Compound & Symmetry & Functional & Result \\
\hline
tetragonal ZrCrBi2O6 & I4/mmm, no. 139 & ML-r2SCAN+U & energy offset of the next same-spin conduction band 0.95 eV \\
monoclinic TiSmO3Cl & C2/m, no. 12 & ML-r2SCAN meta-GGA & reflectivity below the band gap 0.120 \\
SrCuAg & P-62m & ML-r2SCAN meta-GGA & optical reflectivity R at 650 nm 66.1 % \\
Nb3Mn2Co & P4/mmm & ML-r2SCAN meta-GGA & imaginary dielectric function ε2 (interband only) at 0.5 eV 42.2 \\